Surrogate-model predictions

Formula & Method & Remark & Work of separation [J/m²] \\
\hline
Ti-terminated Ti$_2$GaC (0001)–Sc (0001) interface & ML-predicted r²SCAN+rVV10 & this method has passed no lab check, and failed one on pairs that react & 3.24 \\
Cmcm CaAg(010) on P63/mcm Hf5Al3N(0001) & ML-predicted r²SCAN+rVV10 & - & 1.87 \\
hexagonal V$_2$AlC (0001) deposited on trigonal Sm$_2$O$_2$S (0001) & ML-predicted r²SCAN+rVV10 & this method failed a lab check: work of separation & 2.5 \\
orthorhombic Bi$_2$GeO$_5$ (100) deposited on B2 TlCl (100) & ML-predicted r²SCAN+rVV10 & - & 0.31 \\
full-Heusler Co$_2$FeAl (111) deposited on monoclinic Nb$_2$Se (001) & ML-predicted r²SCAN+rVV10 & - & 2.32 \\
hexagonal Hf (10$\bar{1}$0) deposited on cubic Ti$_2$C (111) & ML-predicted r²SCAN+rVV10 & - & 4.41 \\
La(111) on Sr-ended SrMoO3(001) (cubic perovskite structure) & ML-predicted r²SCAN+rVV10 & this method has passed no lab check, and failed one on pairs that react & 1.46 \\
cubic GeTe (100) deposited on orthorhombic SrHfO$_3$ (010) & ML-predicted r²SCAN+rVV10 & - & 0.94 \\
Si-terminated La$_2$SiO$_5$ (010)–NiAl (110) interface & ML-predicted r²SCAN+rVV10 & this method failed a lab check: a work of adhesion's change between two substrates & 1.01 \\
hexagonal close-packed Os (0001) deposited on hexagonal NbAu$_2$ (10$\bar{1}$1) & ML-predicted r²SCAN+rVV10 & - & 4.29 \\
R-3m PtCoO2(0001) on C2/m Ga2O3(100) & ML-predicted r²SCAN+rVV10 & this method failed a lab check: work of separation & 2.61 \\
cuprite Cu$_2$O (110) deposited on cubic RbBr (110) & ML-predicted r²SCAN+rVV10 & - & 0.75 \\
cubic MgAu (110) deposited on cubic ScSb (100) & ML-predicted r²SCAN+rVV10 & - & 1.18 \\
body-centered cubic V (110) deposited on hexagonal Ti (10$\bar{1}$1) & ML-predicted r²SCAN+rVV10 & - & 4.57 \\
hexagonal Zr$_5$Al$_3$C (0001) deposited on hexagonal ScB$_2$ (0001) & ML-predicted r²SCAN+rVV10 & - & 5.96 \\
Si-terminated Mo$_5$Si$_3$ (110)–Au (001) interface & ML-predicted r²SCAN+rVV10 & this method has passed no lab check, and failed one on pairs that react & 2.38 \\